These calculated values have been blurred a little, so none is exact.

Note that the approximate HSE06 hybrid DFT (+1/0) level relative to the valence band maximum for a Ga-on-Al substitution neighboring a Hf-on-Al substitution (Ga_Al–Hf_Al) in wurtzite aluminum nitride is about 4.74 eV.
The value we adopt for the approximate PBE0 (+5/+2) level relative to the valence band maximum of a C-on-O substitution neighboring a Ti-on-In substitution (C_O–Ti_In) in c-indium oxide (remark: the host may rearrange around C_O–Ti_In(+5); C_O–Ti_In(+5) may not be converged) is about 2.09 eV.
Within approximate PBE0, the (+2/0) level relative to the valence band maximum for a F-on-O substitution neighboring a P-on-Ge substitution (F_O–P_Ge) in quartz-type germanium dioxide (remark: F_O–P_Ge(0) has rearranged away from the named sites) comes to about 4.22 eV.
For a Mg-on-Hf substitution neighboring a Zr-on-Hf substitution (Mg_Hf–Zr_Hf) in ferroelectric orthorhombic hafnium oxide, the (0/-2) level relative to the valence band maximum expected from approximate PBE0 is 1.29 eV.
Evaluating the (+1/0) level relative to the valence band maximum for an interstitial F atom (F_i) in baddeleyite-type hafnium oxide (remark: F_i(+1) can rearrange into a lower defect; the host may rearrange around F_i(0); F_i can rearrange into a lower defect) with approximate PBE0 gives about 0.65 eV.
The approximate PBE0 functional places the (+1/-1) level relative to the valence band maximum for a vacancy of Hf next to interstitial H in HfSiO4 (I41/amd) (remark: the host may rearrange around v_Hf–H_i(+1)) at about 2.2 eV.
